AuAs4S2Br2 [P2], (100) surface by ML-r2SCAN+rVV10 -> work function φ 5.4 eV
Mn2Pd6Cr [P42/mnm], (201) surface by ML-r2SCAN+rVV10 -> work function φ 4.6 eV
manganese platinum chromium oxide (MnPtCr<sub>2</sub>O<sub>8</sub>) [Cmmm], (201) face by ML-DFT (r2SCAN) -> work function φ 6.5 eV
intermetallic TaRh(010) surface [Cmcm] by ML-DFT (r2SCAN) -> work function φ 4.5 eV